Estimates from a network trained on simulations for real and hypothetical materials:

Calculations on amorphous Ge21Si14Te65 with ML-r2SCAN (remark: a learned potential made the glass) yield a DC dielectric constant of 18.3.

With ML-r2SCAN, we obtain for amorphous Hf0.58Lu0.42O1.049N0.494 (remark: a learned potential made the glass) a DC dielectric constant of 20.5.

Calculations on amorphous Hf63Ga37 oxide with ML-r2SCAN (remark: a learned potential made the glass) yield a DC dielectric constant of 16.2.

Calculations on amorphous 38.8In2O3·45SiO2·16.3Nb2O5 with ML-r2SCAN (remark: a learned potential made the glass) yield a DC dielectric constant of 12.9.

Calculations on amorphous Si64Hf25Ni6Zr5 oxynitride with 38% N with ML-r2SCAN (remark: a learned potential made the glass) yield a DC dielectric constant of 10.2.

With ML-r2SCAN, we obtain for amorphous Hf0.71Si0.29O1.687N0.209 (remark: a learned potential made the glass) a DC dielectric constant of 14.5.

Calculations on amorphous Si0.78Mg0.22O1.043N0.491 with ML-r2SCAN (remark: a learned potential made the glass) yield a DC dielectric constant of 6.80.

Calculations on amorphous 46.8P2O5·33.3Al2O3·19.8ZrO2 with ML-r2SCAN (remark: a learned potential made the glass) yield a DC dielectric constant of 5.90.

Calculations on amorphous Zn0.76Si0.24O0.964N0.184 with ML-r2SCAN (remark: a learned potential made the glass) yield a DC dielectric constant of 10.7.

With ML-r2SCAN, we obtain for amorphous 65ZrO2·35CaO (remark: a learned potential made the glass) a DC dielectric constant of 19.7.

Calculations on amorphous 35MgO·29.4SnO2·13Al2O3·22.6ZnO with ML-r2SCAN (remark: a learned potential made the glass) yield a DC dielectric constant of 11.9.

With ML-r2SCAN, we obtain for amorphous Zr85Fe15 oxynitride with 33% N (remark: a learned potential made the glass) a DC dielectric constant of 26.8.